Estimated by a model fitted to DFT

ML-predicted r2SCAN+rVV10 predicts that the Ra (110)/NiB (010) interface has a work of separation per unit area of 1.67 J/m2.

ML-predicted r2SCAN+rVV10 gives the LaB₆ (111)/WB₂ (0001) interface a work of separation per unit area of 3.94 J/m2.

ML-predicted r2SCAN+rVV10 gives P63/mcm Y5Ge3(10-10) on Pm-3m TbZn(110) a work of separation per unit area of 2.33 J/m2.

ML-predicted r2SCAN+rVV10 predicts that the BaMoO₃ (110)/Zr (101̄1) interface has a work of separation per unit area of 3.01 J/m2.

ML-predicted r2SCAN+rVV10 predicts that V (110)/Mg-terminated MgB₂ (0001) (remark: this method has passed no lab check, and failed one on pairs that react) has an interface separation energy of 2.85 J/m2.

ML-predicted r2SCAN+rVV10 gives the HfW₂ (100)/LaPb₃ (100) interface a work of separation per unit area of 2.81 J/m2.

ML-predicted r2SCAN+rVV10 gives the Ir (100)/CaTi₂O₄ (001) interface a work of separation per unit area of 2.76 J/m2.

ML-predicted r2SCAN+rVV10 gives C2/m Ni3Sn4(20-1) on R-3m PtTe(0001) a work of separation per unit area of 1.09 J/m2.

ML-predicted r2SCAN+rVV10 gives P4/mmm FePd(001) on Pca21 PtGeSe(100) (remark: this method failed a lab check: work of separation) a work of separation per unit area of 2.99 J/m2.

ML-predicted r2SCAN+rVV10 predicts that the Sr₂Nb₂O₇ (010)/ZnF₂ (100) interface has a work of separation per unit area of 0.76 J/m2.

ML-predicted r2SCAN+rVV10 predicts that the Ti₅Si₃ (101̄0)/Na₂PtO₂ (001) interface (remark: this method failed a lab check: work of separation) has a work of separation per unit area of 2.27 J/m2.

ML-predicted r2SCAN+rVV10 predicts that Zr (0001)/NiSi (111) (remark: this method has passed no lab check, and failed one on pairs that react) has an interface separation energy of 4.26 J/m2.

ML-predicted r2SCAN+rVV10 gives the RuAl (100)/Ba₂In₂O₅ (100) interface (remark: this method failed a lab check: work of separation) a work of separation per unit area of 3.12 J/m2.

ML-predicted r2SCAN+rVV10 predicts that the BaAg₂ (121)/DyH₂ (111) interface has a work of separation per unit area of 1.17 J/m2.

ML-predicted r2SCAN+rVV10 gives Ta (110)/N-terminated Ti₃AlN (001) (remark: this method has passed no lab check, and failed one on pairs that react) an interface separation energy of 3.81 J/m2.

ML-predicted r2SCAN+rVV10 predicts that Pm-3m PdCu3(110) on Pnma GeS(001) (remark: this method failed a lab check: work of separation) has a work of separation per unit area of 1.55 J/m2.

ML-predicted r2SCAN+rVV10 predicts that the cubic ZrO₂ (111)/Bi₂O₂Te (101) interface has a work of separation per unit area of 0.41 J/m2.

ML-predicted r2SCAN+rVV10 predicts that Pnma K2SO4(100) on R3m MoS2(0001) has a work of separation per unit area of 0.2 J/m2.

ML-predicted r2SCAN+rVV10 gives I4/mmm TiAl3(112) on P6/mmm YB2(10-11) a work of separation per unit area of 2.56 J/m2.

ML-predicted r2SCAN+rVV10 predicts that Fm-3m CoSi2(111) on P-3m1 BaMg2Bi2(0001) (remark: this method failed a lab check: work of separation) has a work of separation per unit area of 1.24 J/m2.

ML-predicted r2SCAN+rVV10 gives the MgB₂ (101̄1)/SrNb₄O₆ (001) interface a work of separation per unit area of 1.17 J/m2.

ML-predicted r2SCAN+rVV10 gives Ibam V6Si5(110) on P63/mmc MnAs(10-10) a work of separation per unit area of 2.43 J/m2.

ML-predicted r2SCAN+rVV10 predicts that I4/mcm Mo5Ge3(101) on I4/mmm MoSi2(101) has a work of separation per unit area of 3.16 J/m2.

ML-predicted r2SCAN+rVV10 gives the β-W (110)/TiNiSn (110) interface (remark: this method failed a lab check: work of separation) a work of separation per unit area of 4.11 J/m2.

ML-predicted r2SCAN+rVV10 predicts that La (001)/B-terminated HfB₂ (0001) (remark: this method has passed no lab check, and failed one on pairs that react) has an interface separation energy of 4.41 J/m2.

ML-predicted r2SCAN+rVV10 gives the Nb₃Si (110)/LaPd₃ (110) interface a work of separation per unit area of 3.9 J/m2.

ML-predicted r2SCAN+rVV10 predicts that the AlB₂ (101̄1)/NdAlO₃ (101̄4) interface (remark: this method failed a lab check: work of separation) has a work of separation per unit area of 1.65 J/m2.

ML-predicted r2SCAN+rVV10 gives the AuSn (0001)/KF (100) interface (remark: this method failed a lab check: work of separation) a work of separation per unit area of 0.25 J/m2.

ML-predicted r2SCAN+rVV10 gives the BaZnO₂ (011̄2)/KMgH₃ (110) interface a work of separation per unit area of 1.63 J/m2.

ML-predicted r2SCAN+rVV10 gives the K₃Sb (101̄0)/AlN (0001)A interface a work of separation per unit area of 1.07 J/m2.

ML-predicted r2SCAN+rVV10 gives the V₂GaC (0001)/TmTl (111) interface a work of separation per unit area of 2.97 J/m2.

ML-predicted r2SCAN+rVV10 gives the RuO₂ (100)/YTaO₄ (001) interface (remark: this method failed a lab check: work of separation) a work of separation per unit area of 1.21 J/m2.